Surrogate-model predictions

Calculations on Si on Ga's site next to interstitial C in wurtzite GaN (P63mc) with estimated HSE yield a pair binding energy for Si_Ga^1+ + C_i^1+ ⇌ (Si_Ga–C_i)^2+ (positive means attraction) of -0.35 eV.

With estimated HSE, we obtain for a complex of nitrogen on the selenium site and boron on the tungsten site (N_Se–B_W) in 2H-WSe2 (P63/mmc) a pair binding energy for neutral defects (positive means attraction) of -0.07 eV.

With ML-HSE, we obtain for Ba on Ge's site next to S on O's site in alpha-quartz GeO2 (P3121) a pair binding energy for Fermi energy at the conduction band edge (positive means attraction) of 0.77 eV.

Calculations on Cu on Ga's site next to Sr on Ga's site in zinc-blende GaAs (F-43m) with ML-estimated HSE yield a pair binding energy for Fermi energy at the valence band edge (positive means attraction) of 0.56 eV.

Calculations on a complex of strontium on the hafnium site and phosphorus on the hafnium site (Sr_Hf–P_Hf) in monoclinic HfO2 (P21/c) with surrogate HSE yield a pair binding energy for P_Hf^1+ + Sr_Hf^2- ⇌ (P_Hf–Sr_Hf)^1- (positive means attraction) of 1.3 eV.

Calculations on a complex of sodium at an interstitial site and antisite boron on the nitrogen sublattice (Na_i–B_N) in h-BN with ML-estimated HSE yield a pair binding energy for B_N^0 + Na_i^1+ ⇌ (B_N–Na_i)^1+ (positive means attraction) of 0.32 eV.

With estimated HSE, we obtain for Ge on Si's site next to Nb on C's site in 4H-SiC (P63mc) a pair binding energy for Fermi energy at the valence band edge (positive means attraction) of 0.14 eV.

With ML-predicted HSE, we obtain for a complex of an oxygen self-interstitial and molybdenum on the gallium site (O_i–Mo_Ga) in beta-Ga2O3 (C2/m) a pair binding energy for Mo_Ga^2+ + O_i^0 ⇌ (Mo_Ga–O_i)^2+ (positive means attraction) of 0.27 eV.

Calculations on a complex of vanadium at an interstitial site and gallium on the aluminum site in alpha-Al2O3 (R-3c) with surrogate HSE yield a pair binding energy for neutral defects (positive means attraction) of 0.76 eV.

Calculations on Sr on In's site next to a vacancy of O in bixbyite In2O3 (Ia-3) with ML-estimated HSE yield a pair binding energy for Sr_In^0 + V_O^2+ ⇌ (Sr_In–V_O)^2+ (positive means attraction) of 0.58 eV.

Calculations on a complex of magnesium on the tin site and lanthanum on the tin site (Mg_Sn–La_Sn) in rutile SnO2 with surrogate HSE yield a pair binding energy for La_Sn^0 + Mg_Sn^0 ⇌ (La_Sn–Mg_Sn)^0 (positive means attraction) of 1.61 eV.

With surrogate HSE, we obtain for a complex of sodium at an interstitial site and substitutional boron (Na_i–B_C) in cubic C (Fd-3m) a pair binding energy for neutral defects (positive means attraction) of 6.55 eV.

With surrogate HSE, we obtain for a complex of beryllium at an interstitial site and lutetium on the molybdenum site (Be_i–Lu_Mo) in 2H-MoS2 (P63/mmc) a pair binding energy for Lu_Mo^1- + Be_i^1+ ⇌ (Lu_Mo–Be_i)^0 (positive means attraction) of 0.49 eV.

Calculations on a complex of zinc on the hafnium site and tantalum on the silicon site (Zn_Hf–Ta_Si) in tetragonal Hf1 O4 Si1 (I41/amd) with ML-estimated HSE yield a pair binding energy for Ta_Si^1+ + Zn_Hf^1- ⇌ (Ta_Si–Zn_Hf)^0 (positive means attraction) of 0.92 eV.

Calculations on Mo on Al's site next to Sb on Al's site in wurtzite AlN (P63mc) with ML-HSE yield a pair binding energy for Mo_Al^1- + Sb_Al^1- ⇌ (Mo_Al–Sb_Al)^2- (positive means attraction) of 0.89 eV.

With surrogate HSE, we obtain for a complex of a vacancy on the oxygen sublattice and indium on the beryllium site (V_O–In_Be) in wurtzite BeO a pair binding energy for In_Be^1+ + V_O^2+ ⇌ (In_Be–V_O)^3+ (positive means attraction) of -0.77 eV.